compound  symmetry  case  theory  work function [eV]
orthorhombic Ca1 Cu2 Ni12 Pt3 V6  Amm2  (100) surface  ML-r2SCAN meta-GGA  3.8
hexagonal Ca1 Ni4 Zn1  P-6m2  (11-22) surface  ML-r2SCAN meta-GGA  3.8